formula & functional & remark & formation energy [eV/atom] \\
\hline
C:H glass (24 at.% H, 2.630 g/cc) & ML-r2SCAN+rVV10 & a learned potential made the glass & 0.4 \\